Estimates for ideal, clean interfaces

When Sr2SnS4(100) [Ama2] on HfO2(001) [P4_2/nmc] is calculated with surrogate r²SCAN+rVV10, the W_sep is 0.59 J/m2. We ran surrogate r²SCAN+rVV10 on Fm-3m Ag(111) on Fm-3m PrH2(111) and found that its W_sep is 1.41 J/m2. We ran surrogate r²SCAN+rVV10 on La2O2S(01-11) [P-3m1] on CaI2(0001) [P-3m1] and found that its W_sep is 0.24 J/m2. We ran surrogate r²SCAN+rVV10 on P4/mmm MnPt(110) on P42/mnm MgF2(110) (remark: this method failed a lab check: work of separation) and found that its W_sep is 0.71 J/m2. We ran surrogate r²SCAN+rVV10 on SrCaSi(101) [Pnma] on Li3PO4(100) [Pnma] and found that its W_sep is 0.82 J/m2. When Pnma SrHfO3(101) on F-43m TiCoSb(100) is calculated with surrogate r²SCAN+rVV10, the W_sep is 1.59 J/m2. When ScPd3(100) [Pm-3m] on ZnP2(001) [P4_32_12] is calculated with surrogate r²SCAN+rVV10 (remark: this method failed a lab check: work of separation), the W_sep is 1.87 J/m2. When P63/mmc Ti2GaN(0001) on Pmmn CuTe(001) is calculated with surrogate r²SCAN+rVV10, the W_sep is 2.23 J/m2. We ran surrogate r²SCAN+rVV10 on YB6(110) [Pm-3m] on Cu2O(110) [Pn-3m] (remark: this method failed a lab check: work of separation) and found that its W_sep is 2.68 J/m2. When Fe(110) in contact with MoN-terminated MoN(11−20) is calculated with surrogate r²SCAN+rVV10 (remark: this method has passed no lab check, and failed one on pairs that react), the W_sep is 3.8 J/m2. When Pd2Si(0001) [P-62m] on Ti2GaN(0001) [P6_3/mmc] is calculated with surrogate r²SCAN+rVV10, the W_sep is 4.58 J/m2. When ZrN(100) [Fm-3m] on GdNbO4(110) [C2/c] is calculated with surrogate r²SCAN+rVV10 (remark: this method failed a lab check: work of separation), the W_sep is 1.37 J/m2. When Fd-3m LaRh2(110) on Pm-3m Cu3Au(110) is calculated with surrogate r²SCAN+rVV10, the W_sep is 3.66 J/m2. When RhSi(111) [P2_13] on RuSb2(010) [Pnnm] is calculated with surrogate r²SCAN+rVV10 (remark: this method failed a lab check: work of separation), the W_sep is 2.88 J/m2. We ran surrogate r²SCAN+rVV10 on R-3m BaTiF6(11-20) on Pm-3m CsCl(110) and found that its W_sep is 0.24 J/m2. When HfW2(110) [Fd-3m] on NbRh3(110) [Pm-3m] is calculated with surrogate r²SCAN+rVV10, the W_sep is 6.15 J/m2. We ran surrogate r²SCAN+rVV10 on Ni3B(010) [Pnma] on FeNi3(111) [Pm-3m] and found that its W_sep is 4.96 J/m2. We ran surrogate r²SCAN+rVV10 on Pb(001) in contact with LaGaO3(100) (remark: this method failed a lab check: a work of adhesion's change between two substrates) and found that its W_sep is 0.57 J/m2. When La(111) in contact with N-terminated tungsten carbide-type TaN(10−12) is calculated with surrogate r²SCAN+rVV10 (remark: this method has passed no lab check, and failed one on pairs that react), the W_sep is 3.26 J/m2. When LaSn3(100) [Pm-3m] on NiGe(011) [Pnma] is calculated with surrogate r²SCAN+rVV10, the W_sep is 1.87 J/m2. When Na(111) [Im-3m] on Ti3AlC(110) [Pm-3m] is calculated with surrogate r²SCAN+rVV10, the W_sep is 1.33 J/m2. When Fm-3m LaMg3(100) on Fm-3m KF(100) is calculated with surrogate r²SCAN+rVV10 (remark: this method failed a lab check: work of separation), the W_sep is 0.64 J/m2. We ran surrogate r²SCAN+rVV10 on YCo5(11-21) [P6/mmm] on V3Si(110) [Pm-3n] and found that its W_sep is 4.46 J/m2. When Ta(110) [Im-3m] on BaZrO3(110) [Pm-3m] is calculated with surrogate r²SCAN+rVV10 (remark: this method failed a lab check: work of separation), the W_sep is 2.02 J/m2. When NdSF(001) [P4/nmm] on BiOI(001) [P4/nmm] is calculated with surrogate r²SCAN+rVV10, the W_sep is 0.42 J/m2. When Cmce Ga(111) on R3m GeTe(11-20) is calculated with surrogate r²SCAN+rVV10 (remark: this method failed a lab check: work of separation), the W_sep is 0.99 J/m2. We ran surrogate r²SCAN+rVV10 on Im-3m Ta(110) on P63/mcm Hf5Ge3(10-11) and found that its W_sep is 3.81 J/m2. When Hf5Te4(110) [I4/m] on ZnSnF6(01-12) [R-3] is calculated with surrogate r²SCAN+rVV10 (remark: this method failed a lab check: work of separation), the W_sep is 0.78 J/m2. When SrNbO3(010) [Pnma] on CdGeAs2(100) [I-42d] is calculated with surrogate r²SCAN+rVV10 (remark: this method failed a lab check: work of separation), the W_sep is 1.55 J/m2. We ran surrogate r²SCAN+rVV10 on Au(100) [Fm-3m] on Cs2S(100) [Pnma] (remark: this method failed a lab check: work of separation) and found that its W_sep is 0.54 J/m2. When Cr3C2(101) [Pnma] on NbAu2(10-11) [P6/mmm] is calculated with surrogate r²SCAN+rVV10, the W_sep is 3.91 J/m2. When La(001) in contact with K-terminated KMgF3(001) is calculated with surrogate r²SCAN+rVV10 (remark: this method failed a lab check: a work of adhesion's change between two substrates), the W_sep is 0.41 J/m2.